Estimates from a network trained on simulations for materials that may not exist (not first-principles results)

ML-r²SCAN gives Ca2Au3ZnGe4 (P-4m2) a ρλ product along the least favorable axis of 29.3 ×10⁻¹⁶ Ω m².
ML-r²SCAN gives CsRbHo2Cr4O16 (P-3m1) an AU of 1.02.
ML-r²SCAN predicts that W3Ru3HfP2 (P-62m) has a density of states at the Fermi level of 0.67 per eV per atom.
ML-r²SCAN gives Sc2Mg2Hf (R-3m) a magnetic moment of 0.001 μ_B/atom.
ML-r²SCAN predicts that ScTa5O14 (C2) (for T = 300 K) has a lattice thermal conductivity κL for 100 nm grains of 2.33 W/m-K.
ML-r²SCAN predicts that LiUMo2O8 (I-4) has an estimated minimum direct band gap of 0.46 eV.
ML-r²SCAN gives PtIr4Ga5 (P4/mmm) a crystallographic density Dx of 15.6 g/cm^3.
ML-r²SCAN gives Y6Sc8Ni3Sn8Ir4 (P-62m) a bulk modulus B of 100 GPa.
ML-r²SCAN predicts that ScTaMnInC3 (R-3m) has a minimum plasma frequency of 1.55 eV.
ML-r2SCAN+rVV10 with HSE06 band edges predicts that P42/mnm RuO2(101) on Pm-3m ScF3(100) (remark: this method failed a lab check) has a p-type SBH of 5.19 eV.
ML-r²SCAN predicts that Ti2Ni3 (Fdd2) has an unscreened Drude ħω_p of 2.24 eV.
ML-r2SCAN+rVV10 gives BaSr2Y9Sb12 (I4mm) a lightness in the CIE L*a*b* color space of 64.7.
ML-r²SCAN gives CsRbRe2O8 (R-3m) a phonon free energy Fph(50 K) of 62.1 meV/atom.
ML-r2SCAN with HSE06's shift gives amorphous Al64Si27Zr9 oxide (remark: a learned potential made the glass; this method failed a lab check) a refractive index at 633 nm of 1.674.
ML-HSE gives ZnCO3(01-18) surface (R-3c) (from the bulk band edges) an E_vac − E_CBM of 2.55 eV.
ML-r²SCAN gives SrLa2Ir6 (P6/mmm) a lightness in the CIE L*a*b* color space of 79.6.
ML-r²SCAN predicts that Mn2RhAl (F-43m) has a phonon free energy Fph(100 K) of 34.7 meV/atom.
ML-r2SCAN + spin-orbit coupling predicts that Sc2TeO6 (P42/mnm) has a valence-band spin-splitting strength αv of 0.0000 eV Å.
ML-r²SCAN predicts that Ti4MoN2 (I4/mmm) has a minimum unscreened plasma energy over polarizations of 3.17 eV.
ML-r²SCAN gives NaYbTiO4 (Pnma) (at 300 K) a percentage of the inverse lifetime of heat-carrying phonons due to four-phonon collisions of 6.4.
ML-r²SCAN gives ordered Ba1.5Sr0.5Si (Ibam) an electron effective mass along the c axis of 0.29 mₑ.
ML-r²SCAN predicts that PdAg6Mn2 (Amm2) has a plasmonic figure of merit −ε′/ε″ at 633 nm of 0.85.
ML-r²SCAN gives Hf7Si5B2IrRu8 (I-42m) a volume dependence of the magnetic moment, ∂ln m/∂ln V of 3.17.
ML-r²SCAN gives Co5Pd3 (Pbcm) a spectral reflectance R(λ) at 650 nm of 68.8 %.